Estimates, from a fitted model

# ML-estimated formation enthalpy [eV/atom]; ML-estimated thermal conductivity k [W/(m K)]; ML-estimated shear modulus [GPa]; ML-estimated atomic volume Ω [Å³/atom]
Sr10Ge4I3N13: -1.00 1.88 35.2 19.3
KAgS [Pnma, no. 62]: -0.80 0.92 13.6 25
PtBr4: -0.36 1.39 8.5 28
Mn2Ge3: -0.11 6.6 58 14.8
Zr3C: -0.60 12.8 63 18.7
SnCl2O6F2: -0.63 1.49 9.1 15.5
Zn2Pt3: -0.46 73 72 14.5
Li2PdS2: -1.02 3.04 21.2 16.6
Sr3S4: -2.05 1.68 25.6 26
V2Ni: -0.12 12.1 70 12.8
Fe(BiS2)2: -0.42 1.09 19.6 23
Nb0.75Ta0.25Fe1.392Te3: -0.35 1.51 21.9 23
Li1.9Cu0.06S: -1.46 5.1 31.1 15.4
aluminium monosulfide (AlS): -1.22 11.6 21.3 21
RbBrCl2 [R-3m, no. 166]: -1.22 0.56 4.97 32
ErBrO: -3.28 3.73 27.4 20